Calculated results with some random noise added

At the approximate HSE06 level, the C(Si)–O(C) pair in 3C-silicon carbide (remark: at or just beyond a band edge in HSE06) shows a transition level below conduction band (+1/0) of -0.12 eV.
According to approximate HSE06, the B(Si)–C(Si) pair in zinc-blende Si0.5Ge0.5 (modeled as an ordered alloy) (remark: B_Si–C_Si(-1) can rearrange into a lower defect; B_Si(-1) can rearrange into a lower defect; C_Si(0) can rearrange into a lower defect) has a binding energy (positive if they attract) (Fermi level at the conduction band's bottom) of 0.07 eV.
According to approximate HSE06, interstitial phosphorus (P(i)) diffusion in rutile germanium dioxide [P42/mnm] (q = +3) has a migration barrier (in all three dimensions) of 2.96 eV.
At the approximate HSE06 level, the C(O)–Ge(In) pair in bixbyite indium oxide shows a binding energy (positive if they attract) (C_O(+2) + Ge_In(+1) → C_O–Ge_In(+3)) of 0.65 eV.
According to approximate HSE06, the Ge(Si)–Sn(Si) pair in alpha-quartz silica [P3221] has a binding energy (positive if they attract) (Ge_Si(0) + Sn_Si(0) → Ge_Si–Sn_Si(0)) of 0.04 eV.
According to approximate HSE06, the F(O)–Si(Hf) pair in hafnium silicate (HfSiO4) [I41/amd] (remark: F_O–Si_Hf(-5) can rearrange into a lower defect; some electrons of F_O–Si_Hf(-5) may be the host's own; F_O–Si_Hf(-5) may not be converged; the host may rearrange around F_O(-1)) has a binding energy (positive if they attract) (Fermi level at the conduction band's bottom) of -0.26 eV.
At the approximate HSE06 level, Ga on Zr's site next to Ti on Zr's site in monoclinic ZrO2 [P21/c] shows a binding energy (positive if they attract) (Ga_Zr(-1) + Ti_Zr(0) → Ga_Zr–Ti_Zr(-1)) of 0.6 eV.
According to approximate HSE06, interstitial iron (Fe(i)) diffusion in zinc telluride (ZnTe) (q = 0, unpaired electrons: 2) (remark: The search reached its limit of time before it had tried every likely hop, so a lower path is likelier than usual; By HSE06's final energies the form with 4 unpaired electrons is 0.06 eV lower, but its own barrier failed a test) has a migration barrier (in all three dimensions) of 0.83 eV.
According to approximate HSE06, the Al(Hf)–Ta(Hf) pair in baddeleyite-type hafnium oxide has a transition level above valence band (0/-1) of 5.01 eV.
At the approximate HSE06 level, the N(O)–V(O) pair in cubic scandium oxide (remark: N_O–v_O(+6) may not be converged) shows a transition level above valence band (+6/+4) of 0.83 eV.
According to approximate HSE06, F on O's site next to La on Al's site in alpha-Al2O3 [R-3c] (remark: the host may rearrange around F_O–La_Al(+3)) has a transition level above valence band (+3/+2) of 0.56 eV.
According to approximate HSE06, interstitial titanium (Ti(i)) diffusion in zinc-blende boron arsenide [F-43m] (q = +1, unpaired electrons: 3) (remark: If the spin changes on the way, to 1 unpaired electrons, the barrier in r2SCAN could be as low as 2.75 eV; If the spin changes on the way, to 1 unpaired electrons, the barrier in HSE06 could be as low as 2.76 eV) has a migration barrier (in all three dimensions) of 3.05 eV.
According to approximate HSE06, Ge on La's site next to a vacancy of O in hexagonal La2O3 [P-3m1] has a transition level below conduction band (+3/+1) of 2.28 eV.
According to approximate HSE06, the H(i)–H(i) pair in c-boron nitride has a transition level above valence band (+2/0) of 1.82 eV.
According to approximate HSE06, the O(As)–O(As) pair in gallium arsenide (GaAs) (remark: the host may rearrange around O_As–O_As(0); the host may rearrange around O_As(-1)) has a binding energy (positive if they attract) (Fermi level at the conduction band's bottom) of 0.96 eV.
According to approximate HSE06, interstitial tungsten (W(i)) diffusion in anatase titanium dioxide [I41/amd] (q = +4) has a migration barrier (in all three dimensions) of 1.66 eV.
According to approximate HSE06, the B(Si)–Na(i) pair in silicon (Si) has a binding energy (positive if they attract) (B_Si(-1) + Na_i(+1) → B_Si–Na_i(0)) of 0.57 eV.
According to approximate HSE06, the V(Be)–V(O) pair in wurtzite beryllium oxide has a transition level below conduction band (+2/+1) of 9.2 eV.
According to approximate r²SCAN, V(Ga)-mediated Mg(Ga) diffusion in gallium nitride (GaN) (q = -4) (remark: The guest and the vacancy have formal charges of one sign, so they may repel, and be kept together only by the definition) has a migration barrier (within the (0 0 1) plane) of 2.47 eV.
According to approximate HSE06, the Fe(Ga)–Si(Ga) pair in beta-gallium oxide [C2/m] has a binding energy (positive if they attract) (Fe_Ga(0) + Si_Ga(+1) → Fe_Ga–Si_Ga(+1)) of -0.04 eV.
According to approximate HSE06, the V(Se)–H(i) pair in 2H-tungsten diselenide [P63/mmc] has a transition level above valence band (0/-1) of 1.36 eV.
According to approximate r²SCAN, interstitial molybdenum (Mo(i)) diffusion in diamond-cubic carbon [Fd-3m] (q = 0) (remark: At the highest saddle the closed shell isn't the lowest electronic state) has a migration barrier (in all three dimensions) of 4.5 eV.
At the approximate HSE06 level, the N(S)–V(S) pair in molybdenite (molybdenum disulfide) [P63/mmc] shows a transition level above valence band (0/-1) of 0.63 eV.
According to approximate HSE06, interstitial carbon (C(i)) diffusion in ordered zinc-blende In0.5Ga0.5As [P-4m2] (q = 0, unpaired electrons: 2) (remark: The search reached its limit of time before it had tried every likely hop, so a lower path is likelier than usual; In r2SCAN, with 0 unpaired electrons, a form that isn't compact lies up to 0.2 eV below the one that the barrier counts from; In r2SCAN, at the highest saddle, a mostly filled level lies 0.22 eV above the host's conduction edge, so with that method's gap the defect may not hold this charge there; In HSE06 the form with 0 unpaired electrons is 0.08 eV lower, and its own barrier is 0.68 eV) has a migration barrier (within the (0 0 1) plane) of 0.56 eV.